{"compound": "ordered W₀.₂₅Mo₀.₇₅Se₂", "space_group": "P6̄m2", "system": "at 300 K", "method": "ML-r²SCAN+rVV10", "frequency below which heat is carried (50%) [cm-1]": 70.6}
{"compound": "Ba₂PtAl₇", "space_group": "P3̄m1", "method": "ML-r2SCAN", "reflectance (dip in reflectance) [%]": 52.3}
{"compound": "RbLaFeWO₆", "space_group": "P2₁", "method": "ML-r²SCAN+U", "magnetisation [T]": 0.000}
{"compound": "CsLaO2", "space_group": "P63/mmc", "method": "ML-r2SCAN", "widest phonon gap [cm-1]": 19}